# Properties predicted by machine learning for real and hypothetical materials

When the Sn(101)/1L-MoTe2 junction is calculated with ML-r2SCAN+rVV10, the Wad (unrelaxed) is 0.4 J m-2.
When Zn(0001) on Bi2O3(−101) (bismite structure) is calculated with ML-r2SCAN+rVV10 with HSE06 band edges, the Schottky barrier Φn is 1.3 eV.
When the TlScHfSe2S2 (110) surface (P4_122) is calculated with ML-r2SCAN, the E_vac − E_VBM is 5.6 eV.
We ran ML-HSE06 + spin-orbit coupling on the junction between InxAl1−xN (x = 0.125) and AlxGa1−xN (x = 0.25) on a (10−10) GaN substrate (remark: this method failed a lab check) and found that its valence band lineup (In0.125Al0.875N measured from Al0.25Ga0.75N) is -0.3 eV.